Approximate values: calculated results with some random noise added.

Approximate r2SCAN with HSE06 band edges | Pt on CdSe(0001) (remark: this method failed a lab check: a barrier's change between two contacts on one III–V crystal; this method failed a lab check: a barrier's change between two nitrides or other such compounds on Si or Ge) | p-SBH | 2.2 eV
In the case of the junction between In$_{0.3125}$Al$_{0.6875}$As$_{0.875}$P$_{0.125}$ and Zn$_{x}$Mg$_{1-x}$Se (x = 0.1875), (110) orientation, at the in-plane lattice constant of MgS$_{0.5}$Se$_{0.5}$ (remark: this method failed a lab check: barrier for electrons), the CBO (Zn$_{0.1875}$Mg$_{0.8125}$Se − In$_{0.3125}$Al$_{0.6875}$As$_{0.875}$P$_{0.125}$) from approximate HSE06 + spin-orbit coupling is about 0.1 eV.
We report the approximate DFT-r2SCAN binding energy of the solute-vacancy pair (positive when bound) for vacancy-mediated Pt diffusion on the Ni sublattice in Ni as about 0.19 eV.
With the approximate DFT-r2SCAN functional, the E$_{rel}$ (lowest found at r = 3.23 Å, q = -2, zero at the nearest pair) for the complex formed by C replacing N and B replacing Si in sinoite (Si$_{2}$N$_{2}$O) (remark: B_Si–C_N can rearrange into a lower defect) works out to about -0.18 eV.
What does approximate DFT-HSE06 give for the E$_{b}$ for Fermi level in the middle of the gap (energy released on pairing) of the complex formed by Sr replacing La and Al replacing La in A-type La$_{2}$O$_{3}$? 0.12 eV.
For the E$_{rel}$ (lowest found at r = 3.38 Å, q = 0, zero at the nearest pair) for the complex formed by P replacing Si and C replacing N in beta-Si$_{3}$N$_{4}$ (P6$_{3}$/m), the approximate DFT-r2SCAN value is about 0.85 eV.
Here the migration energy (E$_{m}$) for three-dimensional transport for vacancy-mediated Ge diffusion on the Cu sublattice in Cu is given by approximate DFT-r2SCAN as about 0.96 eV.
The approximate DFT-HSE06 metastable E$_{CBM}$ - E(4+/3+) for N replacing O in anatase (TiO$_{2}$) is about 1.75 eV.
As for the complex formed by a vacancy on the N sublattice and In replacing Ga in GaN, the E$_{b}$ for neutral defects (energy released on pairing) with approximate DFT-HSE06 comes out at 1.34 eV.
The approximate DFT-HSE06 number for the E$_{b}$ for neutral defects (energy released on pairing) of the complex formed by Mg replacing Ga and In replacing Ga in GaAs is about -0.15 eV.
Method: approximate PBE0; property: E$_{b}$ for V$_\text{O}^{×}$ + H$_\text{i}^{•}$ ⇌ (V$_\text{O}$–H$_\text{i}$)$^{•}$ (energy released on pairing); structure: the complex formed by a H interstitial defect and a vacancy on the O sublattice in theta-Al$_{2}$O$_{3}$ (remark: the atom fills the vacancy); value: 2.28 eV.
Question: For Bi in the Au matrix (T = 750 K), what is the ΔG$_{seg}$ at grain boundaries in approximate DFT-r2SCAN? Answer: about -0.46 eV.
For a zirconium–oxygen divacancy in monoclinic ZrO$_{2}$ (P2$_{1}$/c) (remark: the host may rearrange around v_O–v_Zr(0); the host may rearrange around v_Zr(0); v_Zr can rearrange into a lower defect), the approximate DFT-HSE06 E$_{b}$ for neutral defects (energy released on pairing) is about 6.2 eV.
Approximate HSE06 + spin-orbit coupling bulk-to-site segregation energy for an amorphous Ti$_{0.33}$Si$_{0.67}$ contact on Si (sample 3) with B in place of the Si atom at site 2 in the film (adjacent to 3 Ti and 2 Si): -1.05 eV.
For monolayer Cu$_{2}$WS$_{4}$ stacked on monolayer GaSe (remark: this method failed a lab check: barrier for holes), approximate r2SCAN+rVV10 with HSE06 band edges gives the VBO (GaSe − Cu$_{2}$WS$_{4}$) as -0.22 eV.
Method: approximate r2SCAN with HSE06 band edges; property: p-SBH; structure: CdSe(10$\bar{1}$0) covered by YS (remark: this method failed its lab check); value: about 1.92 eV.
